Values estimated by a neural network for real and hypothetical materials (not first-principles results).

ML-HSE06 gives Np4Te3OF12 (P1) an estimated least direct gap of 1.62 eV.
ML-r2SCAN predicts that orthorhombic Na2BH5 (Pnma) has an estimated least direct gap of 5.71 eV.
ML-r²SCAN+U predicts that triclinic Zn3RhO4 (zinc rhodium oxide) (P-1) has an estimated least direct gap of 0.43 eV.
ML-HSE06 predicts that monoclinic KAgAlF6 (potassium silver aluminum fluoride) (C2) has an estimated least direct gap of 3.00 eV.
ML-r²SCAN+U predicts that tetragonal CaNSnO5 (P42/mnm) has an estimated least direct gap of 1.01 eV.
ML-r2SCAN gives orthorhombic Cs3LiCu2Te2S (Cmcm) an estimated least direct gap of 2.04 eV.
ML-HSE06 gives Nb3SeI7 (P3m1) an estimated least direct gap of 1.29 eV.
ML-r²SCAN+rVV10 predicts that tetragonal MgIn2Po4 (I-42m) has an estimated least direct gap of 0.27 eV.